{"compound": "tetragonal strontium sodium oxide SrNa₂O₂", "space_group": "I4₁/amd", "system": "sodium on the strontium site", "method": "ML-hybrid DFT (HSE06)", "remark": "further charges may be stable", "(0/-1) acceptor level above the valence band [eV]": 0.62}
{"compound": "BaCu2GeSe4", "space_group": "P3121", "system": "P on Se's site", "method": "ML-DD-RSH-CAM", "remark": "further charges may be stable", "(0/-1) acceptor level above the valence band [eV]": 0.97}
{"compound": "monoclinic zinc vanadium oxide Zn₂V₂O₇", "space_group": "C2/c", "system": "zinc on the vanadium site", "method": "ML-hybrid DFT (HSE06)", "remark": "further charges may be stable", "(0/-1) acceptor level above the valence band [eV]": 2.32}
{"compound": "ZnBe3Te4", "space_group": "P-43m", "system": "Li on Be's site", "method": "ML-hybrid DFT (HSE06)", "remark": "further charges may be stable", "(0/-1) acceptor level above the valence band [eV]": 0.07}
{"compound": "monoclinic calcium chromium oxide CaCrO₄", "space_group": "P2/c", "system": "substitutional nitrogen impurity at the oxygen site", "method": "ML-r2SCAN with HSE06 band edges", "remark": "further charges may be stable", "(0/-1) acceptor level above the valence band [eV]": 2.11}
{"compound": "tetragonal magnesium cadmium telluride MgCdTe₂", "space_group": "P4̄m2", "system": "substitutional cobalt impurity at the magnesium site", "method": "ML-r2SCAN+rVV10 with HSE06 band edges", "remark": "further charges may be stable", "(0/-1) acceptor level above the valence band [eV]": 1.95}
{"compound": "bixbyite-type Bi₂O₃", "system": "vacant oxygen site", "method": "ML-DFT (r2SCAN)", "remark": "further charges may be stable", "(0/-1) acceptor level above the valence band [eV]": 2.72}
{"compound": "NaAg3GeO4", "space_group": "I41/a", "system": "N on Ge's site", "method": "ML-hybrid DFT (HSE06)", "remark": "further charges may be stable", "(0/-1) acceptor level above the valence band [eV]": 1.51}
{"compound": "orthorhombic gadolinium magnesium oxide Gd₂MgO₄", "space_group": "Pbam", "system": "substitutional carbon impurity at the oxygen site", "method": "ML-r2SCAN with HSE06 band edges", "remark": "further charges may be stable", "(0/-1) acceptor level above the valence band [eV]": 2.85}
{"compound": "triclinic Ga₆In₄Sb₅As₂P₃", "space_group": "P1̄", "system": "phosphorus interstitial", "method": "ML-r2SCAN with HSE06 band edges", "remark": "further charges may be stable", "(0/-1) acceptor level above the valence band [eV]": 0.38}
{"compound": "Ca2ScSbO6", "space_group": "C2/m", "system": "Cr on Sb's site", "method": "ML-hybrid DFT (HSE06)", "remark": "further charges may be stable", "(0/-1) acceptor level above the valence band [eV]": 1.49}
{"compound": "hexagonal indium antimonide InSb", "space_group": "P6₃mc", "system": "substitutional lead impurity at the indium site", "method": "ML-hybrid DFT (HSE06)", "remark": "further charges may be stable", "(0/-1) acceptor level above the valence band [eV]": 0.21}
{"compound": "CuAu-ordered AlCuS₂", "system": "substitutional europium impurity at the aluminum site", "method": "ML-hybrid DFT (HSE06)", "remark": "further charges may be stable", "(0/-1) acceptor level above the valence band [eV]": 1.14}
{"compound": "hexagonal tungsten oxide WO₂", "space_group": "P6₃/mmc", "system": "oxygen on the tungsten site", "method": "ML-hybrid DFT (HSE06)", "remark": "further charges may be stable", "(0/-1) acceptor level above the valence band [eV]": 1.16}
{"compound": "tetragonal potassium magnesium indium telluride KMg₂InTe₄", "space_group": "I4̄2m", "system": "potassium on the magnesium site", "method": "ML-hybrid DFT (HSE06)", "remark": "further charges may be stable", "(0/-1) acceptor level above the valence band [eV]": 0.43}
{"compound": "scheelite WCaO₄", "system": "substitutional lithium impurity at the calcium site", "method": "ML-r2SCAN with HSE06 band edges", "remark": "further charges may be stable", "(0/-1) acceptor level above the valence band [eV]": 1.02}
{"compound": "Cu2In2SeS3", "space_group": "C2", "system": "Cu vacancy", "method": "ML-hybrid DFT (HSE06)", "remark": "further charges may be stable", "(0/-1) acceptor level above the valence band [eV]": 0.04}
{"compound": "orthorhombic hafnium oxide HfO₂", "space_group": "Pnma", "system": "substitutional lanthanum impurity at the hafnium site", "method": "ML-hybrid DFT (HSE06)", "remark": "further charges may be stable", "(0/-1) acceptor level above the valence band [eV]": 0.49}
{"compound": "tetragonal zinc beryllium selenide ZnBeSe₂", "space_group": "I4̄2d", "system": "substitutional nitrogen impurity at the selenium site", "method": "ML-r2SCAN with HSE06 band edges", "remark": "further charges may be stable", "(0/-1) acceptor level above the valence band [eV]": 0.13}
{"compound": "La12W4O25Cl10", "space_group": "P1", "system": "Hf on La's site", "method": "ML-hybrid DFT (HSE06)", "remark": "further charges may be stable", "(0/-1) acceptor level above the valence band [eV]": 4.22}
{"compound": "tetragonal copper zinc aluminum sulfide CuZn₂AlS₄", "space_group": "I4̄2m", "system": "substitutional manganese impurity at the zinc site", "method": "ML-hybrid DFT (HSE06)", "remark": "further charges may be stable", "(0/-1) acceptor level above the valence band [eV]": 2.93}
{"compound": "tetragonal silver magnesium gallium sulfide AgMg₂GaS₄", "space_group": "I4̄2m", "system": "silver on the magnesium site", "method": "ML-r2SCAN with HSE06 band edges", "remark": "further charges may be stable", "(0/-1) acceptor level above the valence band [eV]": 1.15}
{"compound": "monoclinic Al₂Cu₂TeSe₃", "space_group": "C2", "system": "substitutional fluorine impurity at the selenium site", "method": "ML-DD-RSH-CAM", "remark": "further charges may be stable", "(0/-1) acceptor level above the valence band [eV]": 1.83}
{"compound": "Cd3(AsO4)2", "space_group": "P21/c", "system": "N on O's site", "method": "ML-r2SCAN with HSE06 band edges", "remark": "further charges may be stable", "(0/-1) acceptor level above the valence band [eV]": 2.11}